# Predictions of a model fitted to DFT (not simulated directly)

a-Sn0.43Te0.18Se0.39 by ML-r2SCAN+rVV10 (remark: a learned potential made the glass) -> ρ 5.54 g cm⁻³
tetragonal TbBi2O4Br (P4/mmm), Tb-site Ca by ML-HSE (remark: further charges may be stable; 4f levels left out) -> acceptor level (1-/0) above E_v 0.11 eV
Na2CeVF8 (P2/m) by ML-r2SCAN+U -> shear modulus μ 27.0 GPa
amorphous As53Te44Se3 by ML-r2SCAN+D3 (remark: a learned potential made the glass) -> formation energy 0.12 eV per atom
Na2AgCrH6 (P-3m1) by ML-r²SCAN -> shear modulus μ 15.1 GPa
MnTi on an a-ZrO2 substrate by ML-r²SCAN (remark: a learned potential made the glass; this method failed a lab check) -> Φ_m,eff 3.77 eV
Na2CeUTe4 (P2/m), (100) surface by an ML model of the study of adsorption in HSE06 (starting from r2SCAN's structures) -> HSE06 adsorption energy of CO -0.39 eV
1L-α-In2Se3 (tetrahedral In down)/TiC(100) interface by ML-r2SCAN+rVV10 -> unrelaxed W_sep 0.34 J/m^2